1L MoSi$_2$N$_4$ contacted by rhodium(111); ML-r2SCAN+rVV10 with HSE06 band edges (remark: this method failed a lab check); n-SBH 0.72 eV
1L titanium trisulfide contacted by copper(100); ML-r2SCAN+rVV10 with HSE06 band edges (remark: this method failed a lab check); n-SBH 0.20 eV
monolayer α-In2Se3 (octahedral In down) on Co(10-10); ML-r2SCAN+rVV10 with HSE06 band edges (remark: this method failed a lab check); n-SBH -0.16 eV
1L bismuth oxyiodide contacted by vanadium disulfide; ML-r2SCAN+rVV10 with HSE06 band edges (remark: this method failed a lab check); n-SBH 0.79 eV
1L platinum diselenide contacted by PtTe; ML-r2SCAN+rVV10 with HSE06 band edges (remark: this method failed a lab check); n-SBH 0.84 eV
1L indium monoselenide contacted by tungsten(110); ML-r2SCAN+rVV10 with HSE06 band edges (remark: this method failed a lab check); n-SBH 1.05 eV
monolayer MoSe2 on NiSi2(110); ML-r2SCAN+rVV10 with HSE06 band edges (remark: this method failed a lab check); n-SBH 0.99 eV
monolayer MoS2 on NiTe2; ML-r2SCAN+rVV10 with HSE06 band edges (remark: this method failed a lab check); n-SBH 0.54 eV
1L bismuth oxyiodide contacted by cadmium(10-10); ML-r2SCAN+rVV10 with HSE06 band edges (remark: this method failed a lab check); n-SBH -0.42 eV
1L platinum diselenide contacted by titanium carbide (100); ML-r2SCAN+rVV10 with HSE06 band edges (remark: this method failed a lab check); n-SBH 0.65 eV
1L palladium diselenide contacted by 1T-TaS$_2$; ML-r2SCAN+rVV10 with HSE06 band edges (remark: this method failed a lab check); n-SBH 1.43 eV
1L gallium telluride contacted by purple plague (111); ML-r2SCAN+rVV10 with HSE06 band edges (remark: this method failed a lab check); n-SBH 0.56 eV
1L arsenene contacted by molybdenum(111); ML-r2SCAN+rVV10 with HSE06 band edges (remark: this method failed a lab check); n-SBH 1.10 eV
monolayer MoS2 on Rh(111); ML-r2SCAN+rVV10 with HSE06 band edges (remark: this method failed a lab check); n-SBH 0.86 eV
1L MoSi$_2$N$_4$ contacted by iron(100); ML-r2SCAN+rVV10 with HSE06 band edges (remark: this method failed a lab check); n-SBH -0.09 eV
1L hafnium diselenide contacted by ruthenium(0001); ML-r2SCAN+rVV10 with HSE06 band edges (remark: this method failed a lab check); n-SBH 0.26 eV
1L arsenene contacted by platinum(100); ML-r2SCAN+rVV10 with HSE06 band edges (remark: this method failed a lab check); n-SBH 0.92 eV
1L tungsten disulfide contacted by zirconium silicon telluride; ML-r2SCAN+rVV10 with HSE06 band edges (remark: this method failed a lab check); n-SBH 1.14 eV
1L platinum disulfide contacted by 1T-TaS$_2$; ML-r2SCAN+rVV10 with HSE06 band edges (remark: this method failed a lab check); n-SBH 0.96 eV
monolayer GeS on ZrSiTe; ML-r2SCAN+rVV10 with HSE06 band edges (remark: this method failed a lab check); n-SBH 1.72 eV
1L antimony telluride contacted by antimony(0001); ML-r2SCAN+rVV10 with HSE06 band edges (remark: this method failed a lab check); n-SBH -0.22 eV
1L antimony telluride contacted by palladium(110); ML-r2SCAN+rVV10 with HSE06 band edges (remark: this method failed a lab check); n-SBH 0.07 eV
1L tin monoxide contacted by tungsten(100); ML-r2SCAN+rVV10 with HSE06 band edges (remark: this method failed a lab check); n-SBH 2.01 eV
monolayer BiOI on ZrSiSe; ML-r2SCAN+rVV10 with HSE06 band edges (remark: this method failed a lab check); n-SBH 0.11 eV